Estimated by a model fitted to DFT

hafnium oxide in Pca2_1, no. 29, H–Ti defect pair (H_i–Ti_Hf) by ML-estimated HSE06 (remark: shallow levels aren't counted) => donor level (+/0) above Ev 3.44 eV
2H-WSe2 in P63/mmc, Ge on W's site next to interstitial K by estimated HSE06 (remark: shallow levels aren't counted) => acceptor level (0/−) above Ev 0.33 eV
monoclinic gallium oxide, Ni–C defect pair (Ni_i–C_i) by ML-estimated HSE06 (remark: shallow levels aren't counted) => triple donor level (3+/2+) above Ev 1.84 eV
cadmium telluride, Cr–Ca defect pair (Cr_i–Ca_Cd) by estimated HSE06 (remark: shallow levels aren't counted) => double donor level (2+/+) above Ev 0.37 eV